Learned estimates of DFT results for materials that may not exist:

Compound & Space group & System & Theory & Lattice heat conductivity [W/mK] \\
\hline
AlSiTe3 & R-3 & at 300 K & ML-r2SCAN+rVV10 & 4.7 \\
AlGaSi3Ag8Te2Se11 & P-1 & at 300 K & ML-r2SCAN+rVV10 & 0.37 \\